ML estimates (not simulated directly).

Calculations on KCrUO$_{6}$ (P2$_{1}$/c) with ML-r2SCAN+U+rVV10 yield an E$_{form}$ of -2.56 eV atom⁻¹.